Crystal & Symmetry & Method & Remark & Estimated band gap [eV] \\
\hline
LiCeWO₄ (lithium cerium tungsten oxide) & P4/nmm, No. 129 & ML-HSE06 & - & 1.05 \\
CaB4O7 & Pnma & ML-HSE06 & - & 8.94 \\
AuGaTe₂ (gold gallium telluride) & I-42d, No. 122 & ML-HSE06 with spin-orbit coupling & - & 0.18 \\
Ba₂InNbO₆ (barium indium niobium oxide) & P4mm, No. 99 & an ML model of an optimally tuned hybrid with spin-orbit coupling & - & 4.90 \\
HgBe₇Te₈ (mercury beryllium telluride) & P31c, No. 159 & ML-HSE06 & - & 1.90 \\
Al₇Cr₇In₂O₁₃ (aluminum chromium indium oxide) & P-1, No. 2 & ML-HSE06 & - & 0.00 \\
Tl2Mo(SO4)2·6H2O & P21/c & ML-HSE06 & - & 4.51 \\
CsRb2Gd3Se6O24 & Cmcm & ML-HSE06 & - & 5.75 \\
RbDy₃Ge₃Te₃Se₈ & P3₁, No. 144 & ML-HSE06 & 4f levels left out & 1.76 \\
K₄Ba₂SnP₄ (potassium barium tin phosphide) & Cc, No. 9 & ML-HSE06 & - & 1.48 \\
W₃Mo₆Sb₄S₃₈ & C2, No. 5 & ML-HSE06+D3 & - & 1.97 \\
Ga₂GeS & P-4m2, No. 115 & ML-HSE06 with spin-orbit coupling & - & 0.84 \\
NaCa2La3WO10 & I4/mmm & ML-HSE06 & - & 3.96 \\
intermetallic Mg₄NiCu & P4/mcc, No. 124 & ML-HSE06 & - & 0.00 \\
HfPo₂O₆ & P4₂/mnm, No. 136 & ML-HSE06 & - & 3.05 \\
Ca₃Hf₃HgO₅ (calcium hafnium mercury oxide) & C2/c, No. 15 & ML-HSEsol & - & 0.00 \\
Te₄SeS₈O₃ & P-1, No. 2 & ML-HSE06 & - & 1.99 \\
Sr₂CdF₆ (strontium cadmium fluoride) & P4₂/mnm, No. 136 & ML-HSE06 & - & 6.94 \\
Sr₃AlSn₂O₉ (strontium aluminum tin oxide) & P-3m1, No. 164 & ML-HSE06 & - & 0.00 \\
MgCdZn2Se4 & I-42m & ML-G0W0 with spin-orbit coupling & - & 2.76 \\
Mn₁₄Fe₇Au₃C₄₈ (manganese iron gold carbide) & Cmmm, No. 65 & ML-HSE06 & - & 0.00 \\
Ba₂SnS₅N₈ & R3m, No. 160 & ML-HSE06 & - & 2.11 \\
In10W2O19 & Cmc21 & ML-HSEsol & - & 0.51 \\
Li₄Ni₂Si₃O₁₀ & C2/c, No. 15 & ML-HSE06 & - & 5.23 \\
TlGaSe₂ (thallium gallium selenide) & C2/c, No. 15 & ML-HSE06 & - & 1.81 \\
intermetallic Ni₂Sn & P6₃/mmc, No. 194 & ML-HSE06 & - & 0.00 \\
OsAl₃₁Sb₈As₂₄ & Cm, No. 8 & ML-HSE06 & - & 0.85 \\
Eu₃Zn₅I₁₁ (europium zinc iodide) & C2/m, No. 12 & ML-HSE06 & - & 2.31 \\
intermetallic PtGa₂ & Fm-3m, No. 225 & ML-HSE06 & - & 0.00 \\
K₃Zn₇GaSn₆Sb₁₀ & R3c, No. 161 & ML-HSE06 & - & 0.49 \\
KEuPS4 & Pnma & ML-HSE06 & - & 2.22 \\
Ag₂Ga₃AlO₆(ORb)₂ & Pm, No. 6 & ML-HSE06 & - & 3.20 \\